Approximate values from a learned model for possibly hypothetical materials (not calculations).

* melt-quenched amorphous 80GeO₂-10.3ZrO₂-7.2TiO₂-2.6Bi₂O₃ (mol%): ML-r2SCAN meta-GGA (remark: a learned potential made the glass) static k value 8
* melt-quenched amorphous 37.9Ta₂O₅–40WO₃–17.1HfO₂–5La₂O₃ (mol%): ML-r2SCAN meta-GGA (remark: a learned potential made the glass) static k value 15